Ga3BN4 (P1)
functional: ML-r2SCAN
average electron effective mass: 0.27 m0

MoTlKI2F4 (P6_3mc)
functional: ML-r²SCAN+U
average electron effective mass: 9 m0

Y3Ga10B2N15 (P2)
functional: ML-r2SCAN
average electron effective mass: 0.3 m0

H31C20Se11N5O8 (P-1)
functional: ML-r²SCAN+rVV10
average electron effective mass: 5 m0